# Machine-learning estimates for materials that may not exist (not first-principles results)

ML-r²SCAN+rVV10 with HSE06 band edges run on Co2Si4O11 (space group P-1), interstitial Co, in the growth that favours it most (remark: further charges may be stable) finished: formation energy E_f of the defect with charge 0 for a Fermi level at the top of the valence band = 2.68 eV